All results below come from a machine-learned surrogate that estimates what the named method would give; none is a calculation or measurement. Some random noise has been added.

We consider an extra Nb atom between lattice sites immediately neighbouring an extra Au atom between lattice sites in SiGe, ordered as zinc blende (the real alloy is random) (remark: all defects neutral), for which the ML-HSE06 binding energy is 1.30 eV.
Using ML-HSE06, we find that the binding energy (energy released when two neutral defects form a neutral pair) for the Ag interstitial with a single Co interstitial as its nearest neighbour in SiGe, ordered as zinc blende (the real alloy is random) is 0.3 eV.
For reference, the ML-HSE06 incremental interstitial binding energy for a monovacancy with four Si substituted in its first shell in germanium after capturing the C_i defect (remark: all defects neutral) is 5.4 eV.
Modelling a vacancy whose nearest neighbours include one As and two Sb in silicon (remark: all defects neutral) with ML-HSE06, one finds that the total binding energy is 5.1 eV.
ML-HSE06 predicts the incremental interstitial binding energy for a cluster of three Zn substituted next to a vacancy in Ge (Fd-3m) with an extra Na atom between lattice sites attached (remark: all defects neutral) to be about 2.3 eV.
For a dopant-vacancy complex of composition Te2V in silicon (remark: all defects neutral), the overall binding energy at the ML-HSE06 level of theory is 5.9 eV.
Evaluating the binding energy (neutral pair relative to its separate neutral parts, positive if bound) for the nearest-neighbour configuration of a single Pt interstitial and Ga at a site normally held by Ge in SiGe (F-43m) with ML-HSE06 gives 1.17 eV.
Turning to La at a site normally held by Si paired with the Cr interstitial at nearest-neighbour distance in SiGe, ordered as zinc blende (the real alloy is random), the ML-HSE06 neutral-pair binding energy (positive when the pair is more stable than its separate neutral parts) amounts to 2.0 eV.
We consider the 1NN complex of Sr at a site normally held by Si with Cd at a site normally held by Ge in SiGe (F-43m), for which the ML-HSE06 pair binding strength (energy by which the neutral pair lies below its separate neutral constituents) is about 1.82 eV.
